ML-r²SCAN+rVV10 predicts that monolayer MoSe2 on Hf(0001) has an unrelaxed work of separation W_sep of 2.1 J/m^2.
ML-r²SCAN+rVV10 predicts that monolayer MoSe2 on VN(100) has an unrelaxed work of separation W_sep of 0.6 J/m^2.
ML-r²SCAN+rVV10 predicts that the VS2/1L-ZrS3 junction has an unrelaxed work of separation W_sep of 0.3 J/m^2.
ML-r²SCAN+rVV10 predicts that monolayer SnSe on CoSi2(110) has an unrelaxed work of separation W_sep of 1.6 J/m^2.
ML-r²SCAN+rVV10 gives monolayer GaS on ZrN(100) an unrelaxed work of separation W_sep of 1.5 J/m^2.
ML-r²SCAN+rVV10 predicts that the Ti2CCl2/1L-BiOI junction has an unrelaxed work of separation W_sep of 0.2 J/m^2.
ML-r²SCAN+rVV10 gives the Ag(110)/1L-h-BN junction an unrelaxed work of separation W_sep of 0.4 J/m^2.
ML-r²SCAN+rVV10 predicts that monolayer MoSe2 on Cu(100) has an unrelaxed work of separation W_sep of 1.0 J/m^2.
ML-r²SCAN+rVV10 predicts that the Au(111)/1L-BiOBr junction has an unrelaxed work of separation W_sep of 0.4 J/m^2.
ML-r²SCAN+rVV10 predicts that the Pt(100)/1L-SnO junction has an unrelaxed work of separation W_sep of 2.8 J/m^2.
ML-r²SCAN+rVV10 predicts that monolayer GaS on Pb(111) has an unrelaxed work of separation W_sep of 0.3 J/m^2.
ML-r²SCAN+rVV10 gives the Sb(01-12)/1L-GaTe junction an unrelaxed work of separation W_sep of 0.3 J/m^2.
ML-r²SCAN+rVV10 predicts that the Nb2CS2/1L-MoSi2N4 junction has an unrelaxed work of separation W_sep of 0.3 J/m^2.
ML-r²SCAN+rVV10 gives the Ru(11-20)/1L-WSSe (Se side down) junction an unrelaxed work of separation W_sep of 1.4 J/m^2.
ML-r²SCAN+rVV10 predicts that the Bi(0001)/1L-HfS2 junction has an unrelaxed work of separation W_sep of 0.3 J/m^2.
ML-r²SCAN+rVV10 gives the ZrSiTe/1L-WSi2N4 junction an unrelaxed work of separation W_sep of 0.3 J/m^2.